| compound | symmetry | method | result |
|---|---|---|---|
| Li4CoFeS4 | #1 | ML-r2SCAN+rVV10 | ΔE(VB1–VB2) 0.299 eV |
| Pb14NiAlO16 | #35 | ML-r2SCAN+U shifted to the HSE06 gap | estimated absorption threshold measured from the band-gap energy 0.458 eV |
| Hf2VIn | #123 | ML-r2SCAN | bulk/shear modulus ratio 2.26 |
| LiSeS4 | #2 | ML-r2SCAN | second-order elastic constant C66 7.6 GPa |
| Li8LaThPt4 | #31 | ML-r2SCAN | second-order elastic constant C11 90 GPa |
| Al21Co16Ni3Pd16 | #63 | ML-r2SCAN | square root of the mean-square Fermi velocity 5.14 ×10⁵ m/s |
| Sr2GeRuO6 | #225 | ML-r2SCAN | ε2^inter(3 eV) 2.30 |
| copper diarsenate (Cu2As2O7) | #5 | ML-HSE06 | estimated minimum direct band gap 3.98 eV |
| Sr6Ca3In3Ga3O26 | #4 | ML-r2SCAN with spin–orbit coupling | VB spin splitting 0.02 meV |
| AgTi4S8 | #12 | ML-r2SCAN | mean acoustic wave velocity 2.93 km/s |
| MoTiP | #62 | ML-r2SCAN | magnitude of the spin polarisation of the Fermi-level density of states 2.7 % |
| K2TaSeCl5 | #107 | ML-r2SCAN+rVV10 shifted to the HSE06 gap | estimated absorption threshold measured from the band-gap energy 0.323 eV |
| BaSnN2 | #31 | ML-r2SCAN with spin–orbit coupling | VB spin splitting 0.08 meV |
| Ba2Ga7Rh | #115 | ML-r2SCAN | bulk modulus −V(∂P/∂V) 59 GPa |
| BaAgF6 | P1 | ML-r2SCAN and HSE06 | birefringence magnitude 0.313 |
| P-3m1 Mg3Nb6O11(0001) on R-3m YOF(0001) | - | ML-r2SCAN+rVV10 with HSE06 band edges | conduction band lineup (film measured from the substrate) -0.96 eV |